Cs$_2$BeSiTe$_4$ (I-4)
functional: ML-r2SCAN+rVV10
formation energy with spin-orbit coupling: -0.71 eV/atom

Ca2InGe5 (Pbam)
functional: ML-r2SCAN meta-GGA
formation energy with spin-orbit coupling: -0.28 eV/atom

V$_2$MoMn$_3$ (P4/mmm)
functional: ML-r2SCAN meta-GGA
formation energy with spin-orbit coupling: -0.08 eV/atom

La$_4$ThPTe$_2$ (P2/m)
functional: ML-r2SCAN+rVV10
formation energy with spin-orbit coupling: -1.45 eV/atom

CoPd$_4$Pt$_5$ (P4/mmm)
functional: ML-r2SCAN meta-GGA
formation energy with spin-orbit coupling: -0.05 eV/atom

CsPtThSe$_3$ (P-1)
functional: ML-r2SCAN+rVV10
formation energy with spin-orbit coupling: -1.45 eV/atom

BaLaTi2O5N (Pmc21)
functional: ML-r2SCAN meta-GGA
formation energy with spin-orbit coupling: -3.18 eV/atom

Co$_{21}$Sn$_2$B$_6$ (Fm-3m)
functional: ML-r2SCAN meta-GGA
formation energy with spin-orbit coupling: -0.08 eV/atom